Machine-learning estimates, not calculations

* baddeleyite-type hafnium(IV) oxide, (Ni_i + Be_i) complex: ML-estimated DFT-HSE06 (remark: shallow levels aren't counted) ε(2+/0) − E_v 4.23 eV